Machine-learning estimates, not calculations

crystal, space group, case, theory, remark, result
silicon, -, S on Si's site next to interstitial Cr, surrogate HSE06, -, binding energy at E_F = mid-gap 0.9 eV
alpha-Al2O3, R-3c, Ti_Al-W_Al pair, ML-estimated HSE06, shallow levels aren't counted, ε(+4/+3) − E_V 1.99 eV
HfO2, Pca21, one In atom in place of a host Hf atom and a single Cd atom replacing Hf side by side, estimated HSE06, -, charge-conserving binding energy for Cd_Hf(0) + In_Hf(-1) → Cd_Hf–In_Hf(-1) 0.42 eV
4H-SiC, P63mc, Al substituting for C paired with Sb substituting for Si at nearest-neighbour distance, estimated HSE06, shallow levels aren't counted, transition level above valence band (+1/0) 0.99 eV
ZnSe, F-43m, "interstitial As diffusion, zinc-blende, charge +1", ML-r2SCAN, -, migration barrier 0.56 eV
α-quartz SiO2, -, As atom occupying an O site paired with a N interstitial, ML-HSE06, -, binding energy associated with As_O(-1) + N_i(-1) → As_O–N_i(-2) -0.64 eV
MgO, Fm-3m, nearest-neighbor pair of a Zn_Mg substitution and a Sn atom occupying a Mg site, surrogate HSE06, -, pair binding energy for a Fermi level at mid-gap 0.17 eV
hexagonal La2O3, -, complex of boron replacing a lanthanum atom and substitutional yttrium on the lanthanum sublattice, ML-estimated HSE06, shallow levels aren't counted, +2/+1 thermodynamic level below the CBM 4.72 eV
zinc-blende InP, -, substitutional Cd on the In site as a nearest neighbour of the Ta-on-In substitution, ML-HSE06, -, energy released by the reaction Cd_In(-1) + Ta_In(+2) → Cd_In–Ta_In(+1) 0.61 eV
beta-Si3N4, -, Sn in place of one Si atom paired with Y on the Si site, surrogate HSE06, -, pair binding energy (Sn_Si(0) + Y_Si(0) → Sn_Si–Y_Si(0)) 0.07 eV
wurtzite AlN, -, Fe substituting for Al next to one Zn atom in place of a host Al atom, surrogate HSE06, -, binding energy of the complex formed via Fe_Al(0) + Zn_Al(0) → Fe_Al–Zn_Al(0) 0.34 eV
wurtzite GaN, -, complex of silver replacing a gallium atom and strontium substituting for gallium, ML-HSE06, -, binding energy of the -3 complex -0.73 eV